Estimates, from a fitted model

# ML-estimated bulk modulus [GPa]; ML-estimated average atomic volume [Å^3]
SrIn2Ni6Hg3: 100 17.12
Ir4Te: 203 16.36
Ni2SnAu: 157 14.38
Nb0.33Gd0.67Pd3B0.35: 165 15.63
Ag3TlF6: 55 15.24
EuGa2Si2: 62 21.3
PrCO3F: 103 12.18
V2Cu3Se8: 27.4 22.3
V3C2: 274 9.91
Dy2.67CoMg2.33: 50 24.5
NaCo2As2: 50 16.61
Mo3Sb2.83Te4.17: 66 24.1
H2SNi2: 104 8.98
NiH0.9I0.1: 130 8.08
LaSbSe: 69 27.9
KTa(SiO3)2: 79 13.97
Ba0.7Eu0.3O0.96: 81 19.69
NbCo3: 217 12.22
AuF [Fm-3m]: 29.9 17.44
Eu0.15Sr0.85LiAs: 41.9 23.3
Tl3Re5: 141 18.28
SbFe: 84 17.70
SiMo2: 245 14.34
TiCoF6: 14.6 13.28